Machine-learning estimates for real and hypothetical materials.

When Sr₄P₂O (space group #64) is calculated with ML-r²SCANh, the formation energy is -1.78 eV/atom.
When Sc₅SnTe₅ (space group #64) is calculated with ML-r²SCAN+rVV10, the formation energy is -1.29 eV/atom.
We ran ML-DFT-r2SCAN on Sr₂AgCuS₂F₂ (space group #115) and found that its formation energy is -2.29 eV/atom.
When CuNi2CrO6 (space group P1) is calculated with ML-r²SCAN+U, the formation energy is -1.27 eV/atom.
We ran ML-r²SCAN+rVV10 on RbHPo (space group #38) and found that its formation energy is -0.56 eV/atom.
We ran ML-DFT-r2SCAN on Ni₂V₂O₇ (space group #5) and found that its formation energy is -2.01 eV/atom.
When Co₂₁Zn₆Al₂₅Ge₂ (space group #166) is calculated with ML-DFT-r2SCAN, the formation energy is -0.38 eV/atom.
We ran ML-DFT-r2SCAN on Nb₇Mo₆B₈ (space group #175) and found that its formation energy is -0.63 eV/atom.
When Mn₃Nb₃Ge₁₆ (space group #139) is calculated with ML-DFT-r2SCAN, the formation energy is -0.02 eV/atom.
When La₄Ni₃Pt (space group #25) is calculated with ML-DFT-r2SCAN, the formation energy is -0.51 eV/atom.
When MnNiGa (space group #148) is calculated with ML-DFT-r2SCAN, the formation energy is -0.31 eV/atom.
We ran ML-DFT-r2SCAN on Sr₈CaLa₁₄Sc₇Rh₁₁ (space group #63) and found that its formation energy is -0.46 eV/atom.